# Properties predicted by machine learning for real and hypothetical materials (not calculations)

DyFe(PO4)2 in C2/m by ML-r2SCAN+U -> separation of the two highest valence bands in the VBM spin channel 0.090 eV
Ti<sub>2</sub>V<sub>6</sub>CuO<sub>20</sub> in P-31m, #162 by ML-r2SCAN+U -> separation of the two highest valence bands in the VBM spin channel 0.295 eV
CsFe<sub>2</sub>O<sub>6</sub> in Pnma, #62 by ML-r2SCAN+U -> separation of the two highest valence bands in the VBM spin channel 0.005 eV
K<sub>2</sub>Eu(CO<sub>3</sub>)<sub>2</sub> in R-3m, #166 by ML-r²SCAN -> separation of the two highest valence bands in the VBM spin channel 0.007 eV
La2AlGaNiO7 in P21/c by ML-r2SCAN+U -> separation of the two highest valence bands in the VBM spin channel 0.005 eV
BaCo(PtO<sub>3</sub>)<sub>2</sub> in Pnma, #62 by ML-r2SCAN+U -> separation of the two highest valence bands in the VBM spin channel 0.002 eV
MnSeO<sub>4</sub> in P4<sub>1</sub>, #76 by ML-r2SCAN+rVV10 -> separation of the two highest valence bands in the VBM spin channel 0.004 eV
CuCrO4 in C2/c by ML-r²SCAN -> separation of the two highest valence bands in the VBM spin channel 0.055 eV
CdVI<sub>4</sub> in C2/m, #12 by ML-r2SCAN+U+rVV10 -> separation of the two highest valence bands in the VBM spin channel 0.009 eV
RbPuO(AsO<sub>4</sub>) in C2/c, #15 by ML-r²SCAN -> separation of the two highest valence bands in the VBM spin channel 0.102 eV
RaCaCoF<sub>7</sub> in P2/c, #13 by ML-r2SCAN+U -> separation of the two highest valence bands in the VBM spin channel 0.001 eV
SrCuGaF<sub>6</sub> in C2, #5 by ML-r²SCAN -> separation of the two highest valence bands in the VBM spin channel 0.148 eV
FrMnBiI<sub>2</sub>Cl<sub>4</sub> in P312, #149 by ML-r2SCAN+U+rVV10 -> separation of the two highest valence bands in the VBM spin channel 0.008 eV
Sr<sub>2</sub>Co<sub>2</sub>Mo<sub>3</sub>Se<sub>2</sub>O<sub>15</sub> in P2<sub>1</sub>/m, #11 by ML-r2SCAN+U -> separation of the two highest valence bands in the VBM spin channel 0.008 eV
UAu2NaBr6 in I4/mmm by ML-r2SCAN+U -> separation of the two highest valence bands in the VBM spin channel 0.019 eV
LiCeClF<sub>4</sub> in C2/m, #12 by ML-r²SCAN -> separation of the two highest valence bands in the VBM spin channel 0.081 eV
NiInIO<sub>6</sub> in P4<sub>2</sub>nm, #102 by ML-r²SCAN -> separation of the two highest valence bands in the VBM spin channel 0.000 eV
NaCu<sub>2</sub>IO<sub>6</sub> in R3, #146 by ML-r2SCAN+U -> separation of the two highest valence bands in the VBM spin channel 0.015 eV
Rb<sub>2</sub>Li<sub>2</sub>PuSe<sub>4</sub> in C2/m, #12 by ML-r2SCAN+rVV10 -> separation of the two highest valence bands in the VBM spin channel 0.112 eV
FeSc<sub>3</sub>O<sub>6</sub> in C2, #5 by ML-r2SCAN+U -> separation of the two highest valence bands in the VBM spin channel 0.010 eV
GdZnOSe in P4/nmm, #129 by ML-r²SCAN -> separation of the two highest valence bands in the VBM spin channel 0.119 eV
CuPO<sub>3</sub>F in P1, #1 by ML-r²SCAN -> separation of the two highest valence bands in the VBM spin channel 0.044 eV
UTiCrGa3PbO12 in Cmc21 by ML-r2SCAN+U -> separation of the two highest valence bands in the VBM spin channel 0.012 eV
Ni<sub>2</sub>TeSeO<sub>6</sub> in Pbca, #61 by ML-r²SCAN -> separation of the two highest valence bands in the VBM spin channel 0.003 eV